Values estimated by a neural network for real and hypothetical materials (not first-principles results).

ML-r²SCAN+U run on TiCuSmLaO6 (space group No. 4) (remark: without LO-TO splitting) finished: top zone-centre optical mode = 738 1/cm
ML-r²SCAN+U run on AgFe3S2O14H6 (space group No. 5) (remark: without LO-TO splitting) finished: top zone-centre optical mode = 3651 1/cm
ML-r2SCAN meta-GGA run on ZnRaSi3O8 (space group No. 2) (remark: without LO-TO splitting) finished: top zone-centre optical mode = 1131 1/cm
ML-r²SCAN+rVV10 run on ZrCl4 (space group No. 141) (remark: without LO-TO splitting) finished: top zone-centre optical mode = 370 1/cm
ML-r²SCAN+rVV10 run on WMoTeSeO2 (space group P3m1) (remark: without LO-TO splitting) finished: top zone-centre optical mode = 605 1/cm
ML-r2SCAN meta-GGA run on CrNaRbO4 (space group No. 159) (remark: without LO-TO splitting) finished: top zone-centre optical mode = 958 1/cm
ML-r2SCAN meta-GGA run on BaTlF5 (space group P212121) (remark: without LO-TO splitting) finished: top zone-centre optical mode = 481 1/cm
ML-r2SCAN meta-GGA run on PtCs2H4 (space group No. 136) (remark: without LO-TO splitting) finished: top zone-centre optical mode = 2054 1/cm